Surrogate-model predictions

1. monoclinic Nb₆C₅(110) on a cubic LaRh₂(100) substrate: surrogate r2SCAN+rVV10 work of interfacial separation 3.63 J m-2
2. I-42d CuInTe2(110) on R3m GeTe(11-20): surrogate r2SCAN+rVV10 work of interfacial separation 0.7 J m-2
3. orthorhombic strontium stannate (001) on an orthorhombic bismuth indate (100) substrate: surrogate r2SCAN+rVV10 work of interfacial separation 2.57 J m-2
4. GdFeO3-type SRO(100) on a tetragonal Ta₃B₂(110) substrate: surrogate r2SCAN+rVV10 work of interfacial separation 3.47 J m-2
5. Fd-3m LaRh2(100) on Fd-3m ZrMo2(100): surrogate r2SCAN+rVV10 work of interfacial separation 5.06 J m-2
6. tetragonal tungsten disilicide (001) on a rhombohedral arsenic(0001) substrate: surrogate r2SCAN+rVV10 work of interfacial separation 1.09 J m-2
7. cubic iron(100) on a cubic indium arsenide (100) substrate: surrogate r2SCAN+rVV10 (remark: this method failed a lab check: work of separation) work of interfacial separation 2.41 J m-2
8. Fm-3m ThN(100) on Pm-3m TmIn3(100): surrogate r2SCAN+rVV10 work of interfacial separation 1.84 J m-2